Estimates for ideal, clean interfaces

Calculations on R-3m BaGeF6(11-20) on Cmcm CaSO4(001) with estimated r²SCAN+rVV10 yield a work of separation of 0.41 J/m².